# Predictions of a model fitted to DFT (not first-principles results)

Task: estimate the ML-r²SCAN+rVV10 result for GeSb2TeTl4 (I-4).
Answer: shear modulus μ 12 GPa

Task: estimate the ML-r2SCAN meta-GGA result for MoPt3 (Cmmm).
Answer: shear modulus μ 117 GPa